These calculated values have been blurred a little, so none is exact.

The short answer is that the approximate DFT (r2SCAN) solute segregation energy at the strongest trapping site for C dissolved in Co (hcp) at 500 K is about -0.68 eV.
The approximate DFT (r2SCAN) prediction for the solute segregation energy at the strongest trapping site of Re dissolved in Co (hcp) at 500 K is about -0.02 eV.
The solute segregation energy at the strongest trapping site for Te in Pd at 700 K, according to approximate DFT (r2SCAN), is about -0.88 eV.
The solute segregation energy at the strongest trapping site for Fe-doped Mo at 800 K, according to approximate DFT (r2SCAN), is -0.82 eV.
The approximate DFT (r2SCAN) solute segregation energy at the strongest trapping site for Cd in Ag at 550 K is about -0.31 eV.
The short answer is that the approximate DFT (r2SCAN) solute segregation energy at the strongest trapping site for Tl-doped Ta at 750 K is -0.3 eV.
As for Zn-doped Rh at 450 K, the solute segregation energy at the strongest trapping site with approximate DFT (r2SCAN) comes out at -0.5 eV.
For reference, the approximate DFT (r2SCAN) solute segregation energy at the strongest trapping site for Zr in Rh at 550 K is -0.79 eV.
